Rough figures, taken from calculations and perturbed at random.

[approximate hybrid DFT (HSE06)] The metastable trap level E$_{t}$ − E$_{v}$ (2-/-) for a nearest-neighbor Ga$_\text{Mg}$–N$_\text{O}$ pair in rocksalt magnesium monoxide is 6.87 eV.
Within the approximate r²SCAN with HSE06 band edges approximation, the hole barrier height for PdSi deposited on Ge(110) takes the value -0.44 eV.
The approximate hybrid DFT (HSE06) value of the interfacial segregation energy relative to bulk Al$_{0.5}$Ga$_{0.5}$As for germanium substituted for aluminum or gallium at the interface between Al$_{0.5}$Ga$_{0.5}$As and the GaAs(001) substrate (1.56×10¹⁴ per cm²) is -0.04 eV.
Approximate DFT (r2SCAN) grain boundary segregation energy for the lowest-energy site for the K impurity in Ag at T = 550 K: about -1.01 eV.
